formula; space group; method; resistivity times mean free path along worst axis [×10⁻¹⁶ Ω m²]
SiMgTi; #129; ML-r2SCAN; 62
Sc2Mn10Ir3Rh9; P3m1; ML-r2SCAN; 34.1
Ta2Nb2VMoC2; #164; ML-r2SCAN; 18.2
Ti3VSn2P2; P3m1; ML-r2SCAN; 36.8
Sc4WNi3; #123; ML-r2SCAN; 17.4
CuZn2Ag; #63; ML-r2SCAN; 10.9
Nb4TiSe4; #121; ML-r2SCAN; 63
CaCeP2Pd5; #63; ML-r2SCAN; 50
MgAgZnGa2; #63; ML-r2SCAN; 14.6
Ho4Sc2Ni2As6Rh; #146; ML-r2SCAN; 69
YScZn6; P4/mmm; ML-r2SCAN; 12.5
Ca2SnBi; #123; ML-r²SCAN+rVV10; 52